Properties predicted by machine learning for materials that may not exist (not simulated directly).

With ML-r2SCAN+rVV10 with HSE06 band edges, we obtain for the Pd2B(101)/Ca2Ga2O5(010) contact (remark: this method failed a lab check) a barrier height Φ_Bn of 1.33 eV.

With ML-r2SCAN+rVV10 with HSE06 band edges, we obtain for the Ti2N(111)/NaBr(100) contact (remark: this method failed a lab check) a barrier height Φ_Bn of 0.54 eV.

With ML-r2SCAN+rVV10 with HSE06 band edges, we obtain for the Pt(100)/AgIn5Se8(001) contact, coincidence cell 2 (remark: this method failed a lab check) a barrier height Φ_Bn of 0.42 eV.

With ML-r2SCAN+rVV10 with HSE06 band edges, we obtain for the LiGa(100)/ErAuSn(100) contact (remark: this method failed a lab check; 4f levels left out) a barrier height Φ_Bn of 0.12 eV.

With ML-r2SCAN+rVV10 with HSE06 band edges, we obtain for P-6m2 WN(0001) on P63mc GaN(11-20) (remark: this method failed a lab check) a barrier height Φ_Bn of 0.74 eV.

Calculations on the Er(0001)/AlN(11-20) contact, coincidence cell 3 with ML-r2SCAN+rVV10 with HSE06 band edges (remark: this method failed a lab check; 4f levels left out) yield a barrier height Φ_Bn of 2.42 eV.

With ML-r2SCAN+rVV10 with HSE06 band edges, we obtain for the TaS2(0001)/La2O2Se(0001) contact (remark: this method failed a lab check) a barrier height Φ_Bn of 3.20 eV.

With ML-r2SCAN+rVV10 with HSE06 band edges, we obtain for the Mn5Al3C(10-10) (P6_3/mcm)/ZnSnSb2(100) contact (remark: this method failed a lab check) a barrier height Φ_Bn of 0.37 eV.

With ML-r2SCAN+rVV10 with HSE06 band edges, we obtain for the Pt(100)/MgB7(010) contact (remark: this method failed a lab check) a barrier height Φ_Bn of 1.35 eV.

Calculations on the Ni2Si(101)/AgGaS2(110) contact with ML-r2SCAN+rVV10 with HSE06 band edges (remark: this method failed a lab check) yield a barrier height Φ_Bn of 0.79 eV.

With ML-r2SCAN+rVV10 with HSE06 band edges, we obtain for the YIr2(111)/Na2S(111) contact (remark: this method failed a lab check) a barrier height Φ_Bn of 0.28 eV.

Calculations on the SrGa4(101)/CaO(100) contact with ML-r2SCAN+rVV10 with HSE06 band edges (remark: this method failed a lab check) yield a barrier height Φ_Bn of 1.94 eV.